According to ML-r2SCAN meta-GGA, trigonal RhCu6Ga6Cr (P3, trigonal) has a reflectance (450 nm) of 59.7 %.
At the ML-r2SCAN meta-GGA level, orthorhombic Zn3PtBa2 (Fmmm, orthorhombic) shows a reflectance (450 nm) of 46.6 %.
At the ML-r2SCAN meta-GGA level, orthorhombic IrSc3B7 (Cmcm, orthorhombic) shows a reflectance (450 nm) of 41.9 %.
At the ML-r2SCAN meta-GGA level, rhombohedral Zn7Cs (R-3m, rhombohedral) shows a reflectance (450 nm) of 67.2 %.